Estimates from a network trained on simulations.

| formula | symmetry | method | calculated density [g/cc] |
|---|---|---|---|
| Mg6LaSr5 | No. 71 | ML-r²SCAN | 2.79 |
| BaYb2MgAl3B6 | I-4m2 | ML-r²SCAN | 5.49 |
| LuKP2O7 | No. 14 | ML-r2SCAN+U | 3.85 |
| AlW2N | No. 164 | ML-r²SCAN | 13.2 |
| Pt2BaSi2 | No. 129 | ML-r²SCAN | 9.9 |
| CsCo32Sn4 | R-3m | ML-r²SCAN | 8.15 |
| Ca2Pt3AgAs4 | P-4m2 | ML-r²SCAN | 9.2 |
| PbHg2SiS4 | No. 62 | ML-r2SCAN+rVV10 | 6.39 |